Estimates, from a fitted model

# ML-estimated volume resistivity [μΩ cm]; ML-estimated ΔH_f [eV/atom]; ML-estimated Vickers hardness H_V [gigapascals]; ML-estimated atomic volume [Å³]
Ba3Cs5N: 100, -0.20, 0.486, 71
Co4KSe3: 228, -0.44, 2.91, 18.6
DySb2As3: 119, -0.53, 3.25, 24
Rb0.96K0.04: 16.1, -0.01, 0.122, 89
Li2Ir3B2: 31.1, -0.45, 10.0, 11.5
VCaSe3: 440, -1.26, 2.47, 22
RbAl0.99Ga0.01Ge: 236, -0.29, 2.76, 29
SiPtRh: 20.5, -0.75, 7.7, 14.0
ZnCa: 11.4, -0.24, 1.24, 26
SiPd3: 51, -0.62, 4.63, 14.0
Sc11Sb18: 67, -0.82, 3.46, 24
Cr4Sr3As13: 144, -0.49, 4.19, 21
La3GeI: 185, -1.04, 2.32, 32
ORu2: 56, -0.31, 7.4, 11.9
Ir2YB2C: 45.6, -0.59, 11.8, 12.4
Y3Pt4: 69, -1.17, 4.86, 20